ML-r2SCAN+rVV10 predicts that the Ti(0001)–1L Bi₂Se₃ interface has a unrelaxed work of separation of 5.69 J/m².
ML-r2SCAN+rVV10 gives amorphous 67.4ZnO·21.8MgO·3.6In₂O₃·7.3ZrO₂ (remark: a learned potential made the glass) a density of 5.16 g/cm³.
ML-r2SCAN+rVV10 predicts that C2H5K2NO5Te2 (P21/c) has an estimated band gap of 3.53 eV.
ML-r2SCAN+rVV10 with HSE06 band edges gives Si(110) [Fd3̄m] with a GeAsSe(001) [Pnna] overlayer a valence offset (film less substrate) of -0.55 eV.
ML-r2SCAN+U predicts that Hf1 Mg1 O5 Sr2 (Ima2) has a bulk modulus of 117 GPa.
ML-r2SCAN predicts that Li22Ge6Te6Pd (P-4m2) has a shear modulus of 26.4 GPa.
ML-r2SCAN gives F7 Sm1 Sn1 (P2₁/c) (absolute temperature 300 K) an isotopically pure lattice thermal conductivity of 1.94 W/(m K).
ML-r2SCAN predicts that Ta₃Zn on top of ZrO₂ (remark: a learned potential made the glass) has a unrelaxed work of separation of 2.65 J/m².
ML-r2SCAN predicts that MgIr2Al (Fm-3m) has a shear modulus of 118 GPa.
ML-r2SCAN with HSE06 band edges predicts that RhTe/AlN(0001) (remark: this method failed a lab check) has an electron barrier of 1.82 eV.
ML-r2SCAN gives the As1 Cs1 H2 O2 (100) surface (Pnma) (from the bulk band edges) an ionization potential of 5.75 eV.
ML-r2SCAN predicts that the H2 N1 Sc2 (0001) surface (P3̄m1) has a surface energy of 0.65 J/m2.